Crystal, Symmetry, System, Theory, Remark, Result
ZrMg4Y5 (1 1 1), "P4/mmm, No. 123", -, ML-r2SCAN, -, E_vac − E_F 3.30 eV
amorphous SiO2/HfO2 with an oxide layer of 75% Th and 25% C, -, -, ML-r2SCAN, a learned potential made the glass; this method failed a lab check; the HfO2 is largely crystalline, V_th shift -0.451 V
MnLaGe, "I4/mmm, No. 139", -, ML-r2SCAN, -, B_0 66 GPa
"interface of SrHfO3 with NaSbO3, pseudomorphic on Sr0.5Ca0.5HfO3(001)", -, -, an ML model of a dielectric-dependent hybrid+SOC, this method failed a lab check, conduction band lineup (NaSbO3 measured from SrHfO3) -3.77 eV
Zn(0001)/ZnTiO3(10−14) stack, -, -, ML-r²SCAN+rVV10 with HSE06 band edges, -, n-type Schottky barrier height 0.90 eV
PdMg2B, "P6_3/mmc, No. 194", -, ML-LDA, -, shear modulus μ 47.6 GPa
CdGeN2, "I-42d, No. 122", Si atom occupying a N lattice site, ML-HSE06, further charges may be stable, acceptor ionization energy (−1/0) 1.84 eV
amorphous Ge0.08Si0.06Te0.8Se0.06, -, -, ML-r²SCAN with HSE06's shift, a learned potential made the glass; this method failed a lab check, predicted band gap energy by the Tauc method 0.64 eV
Ti2GaN(0001) (P6_3/mmc) covered by Pr(0001) (P6_3/mmc), -, -, ML-r²SCAN+rVV10, this method failed a lab check, work of separation per unit area 3.01 J/m2
SrCd2Sb2, C2, -, ML-r²SCAN+rVV10, -, conduction-band effective mass 0.178 m_e
"interface of β-Al1.25In0.25Ga0.5O3 with β-AlGa0.75In0.25O3, pseudomorphic on β-AlGaO3(001)", -, -, an ML model of a dielectric-dependent hybrid+SOC, this method failed a lab check, conduction band lineup (β-AlIn0.25Ga0.75O3 measured from β-Al1.25In0.25Ga0.5O3) -0.13 eV
amorphous Hf0.2Te0.17S0.63, -, -, ML-r²SCAN+rVV10, a learned potential made the glass, ΔE_f -0.81 eV atom⁻¹